Machine-learning estimates for materials that may not exist (not calculations).

* AsF5 (C2/c), (110) facet, from the bulk band edges: ML-DFT-HSE06 VBM depth below vacuum 11.92 eV
* BaSrTe2Mo2O12 (Fdd2), (100) surface, from the bulk band edges: ML-DFT-HSE06 VBM depth below vacuum 7.93 eV
* ZnVF6 (C2/m), (112) facet, from the bulk band edges: ML-r²SCAN+U VBM depth below vacuum 7.93 eV
* Tl2HfSi2O7 (P2_1/m), (001) facet, from the bulk band edges: ML-DFT-HSE06 VBM depth below vacuum 6.04 eV
* KVF3 (C2/m), (021) surface, from the bulk band edges: ML-r²SCAN+U VBM depth below vacuum 3.17 eV
* RuSiB6 (Cmce), (110) facet, from the bulk band edges: ML-DFT-r2SCAN VBM depth below vacuum 5.18 eV
* Cs2Mg2Si2O7 (P-31m), (2-1-12) facet, from the bulk band edges: ML-DFT-r2SCAN VBM depth below vacuum 4.82 eV
* MgBe7O8 (P3m1), (01-12) surface, from the bulk band edges: ML-DFT-HSE06 VBM depth below vacuum 7.24 eV